Approximate values: calculated results with some random noise added.

For a strontium–lanthanum defect pair (Sr_Hf–La_Zr) in ZrHfO₄ (No. 7, ordered alloy phase), approximate HSE06 gives the metastable double acceptor level (1-/2-) below E_c as about 3.9 eV.
If approximate r2SCAN (VASP, relaxed, cutoff ev: 450, datasets: semicore) is used for P_Si in the film at the a-Ti₀.₃₃Si₀.₆₇/Si interface (sample 1, site 12, neighbors: 4 Ti, 4 Si), the resulting segregation energy relative to the bulk is -0.58 eV.
Note on vacancy-mediated indium diffusion on the tantalum sublattice in Ta (No. 229, bcc): E_b(sol–vac) (attraction positive) with approximate r²SCAN is 0.23 eV.
Turning to ZrN on 3C-SiC(110) (remark: this method failed its lab check), the approximate r2SCAN with HSE06 band edges barrier height Φ_Bn amounts to about 0.5 eV.
With the approximate r²SCAN functional, the migration energy (E_m) for three-dimensional transport for diffusion of interstitial germanium in GaAs (charge state 0) works out to about 0.98 eV.
Density functional theory with approximate PBE0 puts the binding energy of the complex ((Ta_Hf–Hᵢ)²⁻ from Ta_Hf¹⁻ + Hᵢ¹⁻, positive means attraction) for a hydrogen–tantalum defect pair (Hᵢ–Ta_Hf) in ZrHfO₄ (No. 7, ordered alloy phase) at about 0.2 eV.
When diffusion of interstitial platinum in ZnSe (charge state 0) is treated with approximate r²SCAN, the migration energy (E_m) for three-dimensional transport is 0.56 eV.
Note that the approximate HSE06 binding energy of the complex (neutral pair from neutral constituents, positive means attraction) for a lithium–aluminum defect pair (Li_Ga–Al_Ga) in GaN is -0.21 eV.
For P21/c Bi2O3(010) on P3121 Te(10-10), we find the approximate r2SCAN+rVV10 work of interfacial separation to be about 0.05 J/m2.
If approximate HSE06 is used for Mg on Hf's site next to a vacancy of O in HfZrO4 (Pc, an ordered alloy), the resulting binding energy of the complex ((Mg_Hf–v_O)⁰ from Mg_Hf²⁻ + v_O²⁺, positive means attraction) is about 1.13 eV.
For a tantalum–fluorine defect pair (Ta_Hf–F_O) in ZrHfO₄ (No. 7, ordered alloy phase), the approximate r²SCAN E_rel (lowest found at r = 3.74 Å, q = +2, zero at the nearest pair) is about -0.3 eV.
Method: approximate r2SCAN+rVV10 with HSE06 band edges; property: valence-band offset (ZrSe₂ minus DyCl₃); structure: trigonal ZrSe₂(0001) deposited on PuBr3-type DyCl₃(021) (remark: 4f levels left out); value: about 2.89 eV.
We report the approximate r²SCAN E_rel (lowest found at r = 4.9 Å, q = +2, zero at the nearest pair) for Si on Ga's site next to Sn on In's site in InGaZnO4 (P2/m, an ordered alloy) as 0.0 eV.
For the acceptor level (0/1-) above E_v of a vacancy–zirconium defect pair (v_Al–Zr_Al) in AlN, approximate r²SCAN yields about 1.07 eV.
For a bismuth–bismuth defect pair (Bi_Si–Bi_Si) in Si, the binding energy of the complex (neutral pair from neutral constituents, positive means attraction) expected from approximate HSE06 is -0.14 eV.
